1. MgAg$_{6}$Ga$_{5}$ (Cmmm): ML-r²SCAN cohesive energy (E$_{coh}$) 2.73 eV/atom
2. Mg$_{2}$PdAl$_{4}$Zn (P4/mmm): ML-r²SCAN cohesive energy (E$_{coh}$) 3.13 eV/atom
3. LaIrZn$_{11}$ (C2/m): ML-r²SCAN cohesive energy (E$_{coh}$) 2.35 eV/atom
4. Ba$_{3}$RuP$_{3}$ (P-1): ML-r²SCAN cohesive energy (E$_{coh}$) 4.23 eV/atom
5. NaZnHf$_{2}$Cl$_{11}$ (C2/m): ML-r²SCAN cohesive energy (E$_{coh}$) 3.92 eV/atom
6. Ba2CaRuSb3 (P3m1): ML-r²SCAN cohesive energy (E$_{coh}$) 3.69 eV/atom
7. Ba3V9Fe2Ge28Ru6 (C2/m): ML-r²SCAN cohesive energy (E$_{coh}$) 4.53 eV/atom
8. CuC$_{5}$ (Cmmm): ML-r²SCAN+rVV10 cohesive energy (E$_{coh}$) 6.67 eV/atom